Estimates for ideal, clean interfaces

Task: estimate the ML-estimated r²SCAN+rVV10 result for TaSi<sub>2</sub>(10-10) (P6<sub>4</sub>22) on top of TaGe<sub>2</sub>(10-10) (P6<sub>2</sub>22).
Answer: work of separation (WoS) 3.96 J/m^2

Task: estimate the ML-estimated r²SCAN+rVV10 result for In(110) (I4/mmm) on top of FeB(110) (Pnma).
Answer: work of separation (WoS) 1.7 J/m^2

Task: estimate the ML-estimated r²SCAN+rVV10 result for CuPd(110) on ThO2(111) (fluorite structure) (remark: this method failed a lab check: a work of adhesion's change between two substrates).
Answer: interfacial cleavage energy 1.15 J/m^2

Q: What does ML-estimated r²SCAN+rVV10 give for Pm-3m RbCaF3(110) on F-43m CdTe(100)?
A: The work of separation (WoS) is 0.45 J/m^2.

Q: What does ML-estimated r²SCAN+rVV10 give for PdGa(110) (P2<sub>1</sub>3) on top of Ta<sub>2</sub>N(10-10) (P-31m)?
A: The work of separation (WoS) is 3.08 J/m^2.

Task: estimate the ML-estimated r²SCAN+rVV10 result for Co<sub>2</sub>MnGe(110) (Fm-3m) on top of TiAlN<sub>2</sub>(110) (P4/mmm) [rock salt (100)].
Answer: work of separation (WoS) 2.47 J/m^2

Task: estimate the ML-estimated r²SCAN+rVV10 result for MgPSe<sub>3</sub>(0001) (R-3) on top of BaS(100) (Fm-3m).
Answer: work of separation (WoS) 0.34 J/m^2

Task: estimate the ML-estimated r²SCAN+rVV10 result for Fm-3m Ag(110) on I-42d CuGaS2(101) (remark: this method failed a lab check: work of separation).
Answer: work of separation (WoS) 1.13 J/m^2

Task: estimate the ML-estimated r²SCAN+rVV10 result for the Ti(0001)–YB<sub>6</sub>(111) (calcium hexaboride structure) interface (remark: this method has passed no lab check, and failed one on pairs that react).
Answer: interfacial cleavage energy 3.88 J/m^2

Q: What does ML-estimated r²SCAN+rVV10 give for Pm-3n Nb3Pt(110) on P63/mcm Mn5Ge3(10-10)?
A: The work of separation (WoS) is 3.91 J/m^2.

Task: estimate the ML-estimated r²SCAN+rVV10 result for AlB<sub>2</sub>(10-11) (P6/mmm) on top of CuI(111)B (F-43m) (remark: this method failed a lab check: work of separation).
Answer: work of separation (WoS) 0.48 J/m^2

Q: What does ML-estimated r²SCAN+rVV10 give for NaHoS<sub>2</sub>(10-14) (R-3m) on top of BaGeO<sub>3</sub>(001) (P2<sub>1</sub>2<sub>1</sub>2<sub>1</sub>)?
A: The work of separation (WoS) is 0.64 J/m^2.